Formula & Space group & System & Functional & Remark & Trap level E$_t$ − E$_v$ (+/0) [eV] \\
\hline
MgGeO$_3$ & R$\bar{3}$ & O-site vacancy & ML-r2SCAN with HSE06 band edges & further charges may be stable & 3.3 \\
Pr$_2$(HPO$_3$)$_3$·H$_2$O & P2$_1$/c & F replacing O & ML-HSE06 hybrid DFT & further charges may be stable; 4f levels left out & 4.4 \\
Ba2SrTe3 & P-3m1 & Br on Te's site & ML-HSE06 hybrid DFT & further charges may be stable & 2.3 \\
SnCd$_3$Se$_4$ & I$\bar{4}$2m & Se interstitial & ML-r2SCAN+rVV10 with HSE06 band edges & further charges may be stable & 0.1 \\
Ca1 Cu1 S2 Se1 Y1 & Cmcm, No. 63 & antisite Cu on the Se sublattice (Cu$_{\mathrm{Se}}$) & ML-DD-RSH-CAM & further charges may be stable & 1.8 \\
CoAs$_2$ & P2$_1$/c & Ge replacing As & ML-r2SCAN with HSE06 band edges & further charges may be stable & 0.1 \\
La$_2$O$_6$W & C2/c & F replacing O & ML-HSE06 hybrid DFT & further charges may be stable & 3.8 \\
GaZnCuSe$_3$ & Cm & Si replacing Ga & ML-HSE06 hybrid DFT & further charges may be stable & 1.2 \\
ordered GeTe$_{0.5}$S$_{0.5}$ & Pm & Te-site vacancy & ML-HSE06 hybrid DFT & further charges may be stable & 0.1 \\
YSe2 & C2/m & Sb on Se's site & ML-DD-RSH-CAM & further charges may be stable & 0.8 \\
ordered Cd$_{0.25}$Zn$_{0.75}$S & P$\bar{4}$3m & Li replacing Zn & ML-HSE06 hybrid DFT & further charges may be stable & 0.1 \\
ordered Na$_{0.5}$Li$_{1.5}$TiO$_3$ & C2/m & O-site vacancy & ML-r2SCAN with HSE06 band edges & further charges may be stable & 4.1 \\